Surrogate-model predictions

{"formula": "anatase TiO2", "case": "+4 state of interstitial Pt", "xc": "surrogate HSE06", "migration barrier [eV]": 1.9}
{"formula": "Si3N4", "sg": "P63/m", "case": "diffusing La interstitials carrying total charge +1, β-phase", "xc": "surrogate r2SCAN", "hopping barrier for long-range diffusion [eV]": 0.5}
{"formula": "HfO2", "sg": "Pca21", "case": "O-site S with an adjacent O vacancy carrying total charge -2, polar orthorhombic", "xc": "ML-estimated HSE06", "energy barrier for diffusion (excluding formation) [eV]": 3.34}
{"formula": "wurtzite ZnO", "case": "mobile interstitial Ru [+1]", "xc": "ML-r2SCAN", "diffusion barrier [eV]": 0.86}